According to ML-r2SCAN+rVV10, a (103)-oriented Cu2AuAsTe4 surface in I-42m has a γ_surf of 0.41 J/m². According to ML-r2SCAN meta-GGA, Ac2GdCuO5 in P2/m has a hole effective mass mh* of 3.3 m_0. At the ML-HSE06+SOC level, a CdMgSe (Cd content 43.75%)/In0.1875Al0.0625Ga0.75As0.5Sb0.5 heterostructure, strained to InP (001) (remark: this method failed a lab check) shows a ΔEc (In0.1875Al0.0625Ga0.75As0.5Sb0.5 relative to Cd0.4375Mg0.5625Se) of -0.03 eV. According to ML-r2SCAN+rVV10, the Ni(001)/Bi2O3(010) (bismite structure) interface (remark: this method failed a lab check) has an ideal work of separation of 1.29 J/m². At the ML-r2SCAN meta-GGA level, FeZn/a-Al2O3 (remark: a learned potential made the glass) shows a work of adhesion Wad for rigid separation of 0.83 J/m². At the ML-r2SCAN+rVV10 level, a-P72Ge14Sn14 (remark: a learned potential made the glass) shows a Young's modulus of 50.1 GPa. According to ML-r2SCAN meta-GGA, the (110) surface of Ba3Zn2O5 in C2/c has a γ_surf of 0.73 J/m². At the ML-r2SCAN meta-GGA level, Sr4Sn3O10 in Pbca shows a shear modulus of 71 GPa. At the ML-r2SCAN+rVV10 level, amorphous 79.4PbO-14.8ZrO2-5.8Al2O3 (mol%) (remark: a learned potential made the glass) shows a density of 7.36 g/cm^3. According to ML-r2SCAN meta-GGA, amorphous Ta76Hf24 oxide (remark: a learned potential made the glass) has an ε(0) of 18.4. At the ML-r2SCAN meta-GGA level, Pb2TmSbO6 in R-3 shows an electronic dielectric constant of 5.28. At the ML-r2SCAN meta-GGA level, Bi2MgZrO6 in R3 shows a static relative permittivity of 36.5.